Estimates, from a fitted model

For each compound: ML-estimated work function [eV]; ML-estimated atomic volume [Å³ per atom]; ML-estimated bulk modulus K [GPa]
Cr3NiV15 is 4.40, 13.37, 190
Sn2SbS1.6Se0.4I3 is 4.91, 33.1, 20
C0.8N0.2 is 4.98, 10.00, 56
S2TlY is 3.85, 25.7, 48
CaCo2Sb2 is 4.38, 19.48, 63
Dy0.99Li0.01 is 3.23, 31.4, 40
InN7Pb3Sn3 is 4.50, 14.67, 130
AlN4SbZn2 is 5.06, 12.17, 160
CoO2Rb is 4.06, 16.26, 62
Pr0.97Gd0.03B5.87 is 3.02, 10.11, 170
FeLuSe3 is 4.62, 22.5, 50
H8C2Se2I3BrN4 is 4.95, 17.79, 11
EuMg is 2.93, 33.9, 21
BaPd is 2.40, 30.4, 36
HgC2IH4N5 is 5.18, 14.10, 15
CCl3F6NSn is 5.90, 19.55, 9
PdS2Zn is 5.35, 18.50, 71
trigonal AlTe2 (P-3m1, no. 164) is 5.07, 30.9, 25
La0.22Hf0.78Si6 is 4.47, 17.55, 110
Ag6Mn2S15Si4 is 5.47, 21.0, 47
Mg3Sb1.98Te0.02 is 4.43, 26.3, 39
Mo8SrV is 3.12, 16.92, 190
tetragonal BiLaO8V2 (I41/amd, no. 141) is 5.15, 14.44, 100
LiBi0.23Sb0.77Te2 is 4.82, 28.1, 30